Compound	Symmetry	Method	Modulus of elasticity in shear [GPa]
PtTi9O20	I-4	ML-r2SCAN meta-GGA	63
K3TaO4	P2/c	ML-r2SCAN meta-GGA	24
Rb4NaNb5O15	Pm	ML-r2SCAN meta-GGA	60
NaMnTiO4	P4_322	ML-r2SCAN meta-GGA	56
ScPtGaAl	Cmc2_1	ML-r2SCAN meta-GGA	67
Y4CuPSe2	P2/m	ML-r2SCAN+rVV10	44
Ni5Co6Mg	Immm	ML-r2SCAN meta-GGA	86
CoScZrO5	P4mm	ML-r2SCAN+U	67
K3Ir2H9	P6_3/mmc	ML-r2SCAN meta-GGA	10
Mg12Cu2Ag3Rh	P-3m1	ML-r2SCAN meta-GGA	30
Sr2Al2GeO7	P2_1	ML-r2SCAN meta-GGA	51
Nd4Ti3O12	R-3	ML-r2SCAN meta-GGA	85
Ba3Th3Ag6Ge8	R3	ML-r2SCAN+rVV10	38
Li4Co2Si3O10	C2/c	ML-r2SCAN+U	47
LiInGaGeSb	R3m	ML-r2SCAN+rVV10	34
Au4Sc3Sn	P-43m	ML-r2SCAN meta-GGA	25
Ca2Ta8C9	R-3m	ML-r2SCAN meta-GGA	148
Y6PtBi2	P-62m	ML-r2SCAN meta-GGA	33
Tl3ScS3	P2_1/m	ML-r2SCAN+rVV10	14
MgSnAsP	R3m	ML-r2SCAN+rVV10	25
Zn2Al2SnAs4S	I-4m2	ML-r2SCAN meta-GGA	38
Ca2Hf6Fe3Pd7Pt9	P4/mmm	ML-r2SCAN meta-GGA	71
SrAg2Pt6Au6	R-3m	ML-r2SCAN+rVV10	45
Cu2ZnMn(AsO4)2	Pmma	ML-r2SCAN+U	43
Ti2MnNiAg2Co2	P-4m2	ML-r2SCAN meta-GGA	59
K2Sr3Sb3	P6_3/mcm	ML-r2SCAN+rVV10	15
Ca3PbSe3S	Pm-3m	ML-r2SCAN meta-GGA	34
Nd2TeO6	P2_12_12_1	ML-r2SCAN meta-GGA	56
Cs2La2MgTi2Si3O15	P63/m	ML-r2SCAN meta-GGA	52
Ti2Pt	I4/mmm	ML-r2SCAN meta-GGA	77
LaPdCuAl	R3m	ML-r2SCAN meta-GGA	29
Ti3Ga3MoPt20	Fm-3m	ML-DFT (PBEsol)	100